Machine-learning estimates, not calculations

P4/mmm MnAl(201) on Fm-3m TbAs(100) / surrogate r2SCAN+rVV10 / ideal work of separation (W_sep) 2 J m⁻²
W(110) (Im-3m)/ScTe(10-11) (P63/mmc) junction / surrogate r2SCAN+rVV10 / ideal work of separation (W_sep) 2.8 J m⁻²
CuSe2(101) (Pnnm)/HfN(100) (Fm-3m) junction / surrogate r2SCAN+rVV10 / ideal work of separation (W_sep) 2.4 J m⁻²
Pa-3 MgTe2(100) on Fm-3m Cs2PtCl6(100) / surrogate r2SCAN+rVV10 / ideal work of separation (W_sep) 0.2 J m⁻²
CuInS2(110) (I-42d)/Mg2Si(110) (Fm-3m) junction / surrogate r2SCAN+rVV10 / ideal work of separation (W_sep) 1.1 J m⁻²
Ta3Al2C(110) (P4132)/Ti3Ge(110) (I-4) junction / surrogate r2SCAN+rVV10 / ideal work of separation (W_sep) 3.4 J m⁻²
Ta5Si3(211) (I4/mcm)/Ni(100) (Fm-3m) junction / surrogate r2SCAN+rVV10 / ideal work of separation (W_sep) 4.8 J m⁻²
RuAl(100) (Pm-3m)/BiTi8O7(010) (Cmmm) junction / surrogate r2SCAN+rVV10 / ideal work of separation (W_sep) 4.4 J m⁻²
TaN(100) (Fm-3m)/V8N(110) (P42/mnm) junction / surrogate r2SCAN+rVV10 / ideal work of separation (W_sep) 4.5 J m⁻²
C2/m TaAs2(10-1) on P212121 Ag2SiO3(010) / surrogate r2SCAN+rVV10 (remark: this method failed a lab check: work of separation) / ideal work of separation (W_sep) 1.3 J m⁻²
BaZnOS(010) (Cmcm)/Cu2S(101) (P43212) junction / surrogate r2SCAN+rVV10 / ideal work of separation (W_sep) 0.5 J m⁻²
Ni(100) (Fm-3m)/In(101) (I4/mmm) junction / surrogate r2SCAN+rVV10 / ideal work of separation (W_sep) 3 J m⁻²
AuSn(10-11) (P63/mmc)/Ba2PbO4(001) (I4/mmm) junction / surrogate r2SCAN+rVV10 (remark: this method failed a lab check: work of separation) / ideal work of separation (W_sep) 1.2 J m⁻²
CuZn(110) deposited on YSi(111) / surrogate r2SCAN+rVV10 (remark: this method has passed no lab check, and failed one on pairs that react) / separation work 2.1 J m⁻²
Ti3AlN(110) (Pm-3m)/Ca(100) (Fm-3m) junction / surrogate r2SCAN+rVV10 / ideal work of separation (W_sep) 2.1 J m⁻²
Fm-3m Al(100) on Cmc21 BaMgF4(010) / surrogate r2SCAN+rVV10 (remark: this method failed a lab check: work of separation) / ideal work of separation (W_sep) 0.3 J m⁻²
Hf(0001) deposited on PbWO4(001) / surrogate r2SCAN+rVV10 (remark: this method failed a lab check: a work of adhesion's change between two substrates) / separation work 2.6 J m⁻²
MoN(10-10) (P63mc)/TiRu(110) (Pm-3m) junction / surrogate r2SCAN+rVV10 / ideal work of separation (W_sep) 4.4 J m⁻²
Pb(111) (Fm-3m)/ZrO2(111) (Fm-3m) junction / surrogate r2SCAN+rVV10 (remark: this method failed a lab check: work of separation) / ideal work of separation (W_sep) 0.6 J m⁻²
Ir(111) on V2C(110) (ζ-Fe2N structure) / surrogate r2SCAN+rVV10 (remark: this method has passed no lab check, and failed one on pairs that react) / separation work 5.3 J m⁻²
P4/mmm TiAl(101) on I4/mcm CuAl2(110) / surrogate r2SCAN+rVV10 / ideal work of separation (W_sep) 3.1 J m⁻²
PtAs2(110) (Pa-3)/ScNiBi(110) (F-43m) junction / surrogate r2SCAN+rVV10 / ideal work of separation (W_sep) 2.2 J m⁻²
Sc3InN(100) (Pm-3m)/PtCoO2(0001) (R-3m) junction / surrogate r2SCAN+rVV10 / ideal work of separation (W_sep) 5.5 J m⁻²
Fd-3m Bi2Ru2O7(111) on P-3m1 SiTe2(0001) / surrogate r2SCAN+rVV10 / ideal work of separation (W_sep) 0.9 J m⁻²